A fitted model's guesses for real and hypothetical materials

ML-r2SCAN meta-GGA predicts that La6FeRhIr2 (R3) has an interband part of Im ε(ω) at a photon energy of 1 eV of 32.